Estimates, from a fitted model

Columns: ML-estimated melting point [kelvin]; ML-estimated formation energy [eV/atom]; ML-estimated θ_D [kelvins]; ML-estimated bulk modulus [GPa]
ZrAg2S3: 1200 -0.94 199 55
MgRu₂: 1700 -0.01 345 181
LiZr₂BiO₆: 1800 -2.84 425 117
InBr₂ (indium dibromide): 550 -0.94 113 12.7
ScP₂: 1600 -1.05 522 97
Ni₅CdP (P4/mmm): 1400 -0.28 353 166
LiSe₂: 750 -0.66 247 32.9
TaFeBr₈: 580 -0.91 120 11.8